Machine-learning estimates (not first-principles results)

orthorhombic CaAgRh intermetallic (Imma)
functional: ML-DFT-r2SCAN
plasma energy: 4.20 eV

tetragonal Ca₂Sc₂Ga₃Rh₃O₁₄ (P4/mmm)
functional: ML-DFT-r2SCAN
static dielectric constant κ: 15.0

cubic CeCu₂In intermetallic (Fm3̄m), (311) surface
functional: ML-DFT-r2SCAN
work function: 3.30 eV

a-(SiO₂)₀.₈₀₆(Sc₂O₃)₀.₀₇₅(TiO₂)₀.₁₁₈
functional: ML-DFT-r2SCAN
remark: a learned potential made the glass
estimated energy gap including band tails: 3.52 eV

orthorhombic C₇H₁₀O₂ (Fdd2)
functional: ML-DFT-HSE06
estimated bandgap: 5.35 eV

a-Sb₁₁Te₈₃S₆ (at.%)
functional: ML-r2SCAN+D3
remark: a learned potential made the glass
per-atom formation energy: 0.07 eV/atom

tetragonal LaNiBC (P4/nmm)
functional: ML-DFT-PBEsol
ρ(300 K): 22.5 uOhm cm

silver (001)/molybdenum disilicide-structured molybdenum disilicide (001) stack
functional: ML-r2SCAN+rVV10
remark: this method failed a lab check
reversible work per unit area to separate the interface into two free surfaces: 2.25 J/m^2

tetragonal Hg(CN)₂ (I4̄2d), N self-interstitial (Nᵢ)
functional: ML-DFT-HSE06
remark: further charges may be stable
transition level ε(−/0) measured from the VBM: 2.84 eV

bismuth tantalate (010) [Pnna] grown on yttrium orthoaluminate (001) [Pnma]
functional: ML-r2SCAN+rVV10 with HSE06 band edges
valence-band edge of the film above that of the substrate: 0.34 eV

tetragonal ordered Cd₀.₅Zn₀.₅Te (P4̄m2), I dopant on a Te site (I_Te), in the growth that favours it most
functional: ML-r2SCAN+rVV10 with HSE06 band edges
remark: further charges may be stable
defect formation enthalpy with the Fermi energy at midgap: 0.42 eV

BiSnTe3 (P-31m)
functional: ML-vdW-DF-cx
estimated bandgap: 0.00 eV

BaNb/a-SiO₂ gate stack
functional: ML-DFT-r2SCAN
remark: a learned potential made the glass; this method failed a lab check
effective work function of the metal on the dielectric: 2.80 eV

a-(ZnO)₀.₆₈₄(P₂O₅)₀.₃₁₆
functional: ML-r2SCAN with HSE06's shift
remark: a learned potential made the glass; this method failed a lab check
estimated Tauc gap: 4.99 eV

In₀.₁₈₇₅Ga₀.₈₁₂₅As₀.₂₅Sb₀.₇₅/In₀.₃₇₅Al₀.₆₂₅As₀.₇₅Sb₀.₂₅ heterojunction, coherently strained to (001)-oriented InP
functional: ML-HSE06 + SOC
remark: this method failed a lab check
valence-band edge of the first layer above that of the second layer: 0.71 eV

bilayer FeTe2
functional: ML-r2SCAN+rVV10
remark: this method failed a lab check
energy per unit area required to separate the layers: 0.446 J/m^2